Machine-learning estimates, not calculations

estimated DFT-HSE06 gives the Cu_Hf-W_Hf complex in monoclinic hafnium(IV) oxide (remark: shallow levels aren't counted) a transition level above valence band (0/-1) of 2.71 eV.